Machine-learning estimates, not calculations

According to estimated r²SCAN+rVV10, monoclinic Pt3Si(110)/monoclinic CuNbO3(021) (remark: this method failed a lab check: work of separation) has a work of separation of 1.23 J m⁻².
At the estimated r²SCAN+rVV10 level, P63/mmc AlTi4N3(0001) on P63/mmc CuS(0001) shows a work of separation of 5.26 J m⁻².
At the estimated r²SCAN+rVV10 level, tetragonal TiSb2(101)/monoclinic ZnV2O6(10-1) (remark: this method failed a lab check: work of separation) shows a work of separation of 1.1 J m⁻².
At the estimated r²SCAN+rVV10 level, hexagonal Pd2Si(0001)/fluorite-type PtIn2(110) shows a work of separation of 2.39 J m⁻².
At the estimated r²SCAN+rVV10 level, cubic ZrRh3(111)/cubic ScAl3(111) shows a work of separation of 4.74 J m⁻².
At the estimated r²SCAN+rVV10 level, Fm-3m Co2MnSi(111) on P63/mmc Mo2GaC(0001) shows a work of separation of 4.98 J m⁻².
According to estimated r²SCAN+rVV10, tetragonal MoSi2(110)/cubic LaNi2(111) has a work of separation of 2.75 J m⁻².
At the estimated r²SCAN+rVV10 level, cubic PdCu3(110)/tetragonal WSi2(001) shows a work of separation of 3.78 J m⁻².
At the estimated r²SCAN+rVV10 level, antifluorite Ir2P(100)/cubic Cu3VS4(100) (remark: this method failed a lab check: work of separation) shows a work of separation of 1.7 J m⁻².
According to estimated r²SCAN+rVV10, β′-TaRu(101)/B2 YAg(111) has a work of separation of 3.03 J m⁻².
According to estimated r²SCAN+rVV10, cubic YB12(110)/cubic RbI(100) (remark: this method failed a lab check: work of separation) has a work of separation of 0.52 J m⁻².
At the estimated r²SCAN+rVV10 level, Fe(110) on C(001) (diamond structure) (remark: this method failed its lab check) shows a work of separation of 3.7 J m⁻².
According to estimated r²SCAN+rVV10, trigonal MgCl2(0001)/rhombohedral GaF3(0001) has a work of separation of 0.15 J m⁻².
According to estimated r²SCAN+rVV10, hexagonal Ti2InN(10-10)/CrB-type NiB(010) has a work of separation of 2.34 J m⁻².
According to estimated r²SCAN+rVV10, hexagonal MoTe2(0001)/orthorhombic KAuO2(001) has a work of separation of 0.22 J m⁻².
According to estimated r²SCAN+rVV10, hexagonal Pd2Ge(10-10)/β′-TaRu(101) has a work of separation of 3.86 J m⁻².